Learned estimates of DFT results for known or invented materials (not simulated directly):

We ran ML-r²SCAN on an Au3Cu/In2AsP(001) Schottky contact and found that its interface energy per unit area is 0.51 J m⁻².
We ran ML-r²SCAN on Al4Nb [Cm, no. 8] and found that its compression modulus is 118 GPa.
When a GaIn gate on a-Al2O3 is calculated with ML-r²SCAN (remark: a learned potential made the glass; this method failed a lab check), the effective work function (EWF) is 3.94 eV.
When InTlAs2O7 [P-1, no. 2] is calculated with ML-PBEsol, the compression modulus is 44.4 GPa.
We ran ML-r²SCAN on PtIrCa2N [P4/mmm, no. 123] and found that its formation enthalpy is -0.77 eV atom⁻¹.
We ran ML-HSE06 on a W-on-Y antisite defect in WYGd2BaRbO9 [F-43m, no. 216] (remark: further charges may be stable) and found that its (+/0) level relative to the valence band maximum is 3.59 eV.
We ran ML-r²SCAN on In3Zn6Ca10Sr2 [Fm-3m, no. 225] and found that its shear modulus is 21.6 GPa.
We ran ML-r²SCAN on ThGaLi3 [I4mm] and found that its electron-phonon resistivity at 300 K is 44.4 μΩ-cm.
When the KTaO3/AgNbO3 heterojunction, (001) orientation, at the in-plane lattice constant of KTa0.25Nb0.75O3 is calculated with an ML model of a dielectric-dependent hybrid + spin-orbit coupling (remark: this method failed a lab check), the valence band step from AgNbO3 to KTaO3 is -0.89 eV.
We ran ML-r²SCAN on a neutral vacant P site in P2S2O9 [Cc, no. 9] (phosphorus-rich environment) and found that its E_f is 8.89 eV.
We ran an ML model of a dielectric-dependent hybrid + spin-orbit coupling on the β-Al0.5In0.25Ga1.25O3/β-Al1.25In0.5Ga0.25O3 heterojunction, (010) orientation, at the in-plane lattice constant of β-Al0.5Ga1.5O3 (remark: this method failed a lab check) and found that its valence band step from β-Al1.25In0.5Ga0.25O3 to β-Al0.5In0.25Ga1.25O3 is 0.24 eV.
When non-crystalline Hf0.58Ta0.42O1.396N0.543 is calculated with ML-r²SCAN (remark: a learned potential made the glass), the static dielectric constant ε_0 is 23.1.
When Ti3CuSe6 [P-31m, no. 162] is calculated with ML-HSEsol, the predicted VBM–CBM gap is 0.00 eV.
When Mo11K24O45 [P1, no. 1] is calculated with ML-r²SCAN, the conduction-band effective mass is 15.1 m_e.
We ran ML-r2SCAN+rVV10 on amorphous Mg23Ta20Se57 (remark: a learned potential made the glass) and found that its mass density (ρ) is 6.05 g/cc.
When a (110)-oriented surface of Ga3Ge2As2 [I41/amd, no. 141] is calculated with an ML model of the study of adsorption in HSE06 (starting from r2SCAN's structures), the HSE06-calculated hydrogen adsorption energy ΔE_H is -0.27 eV.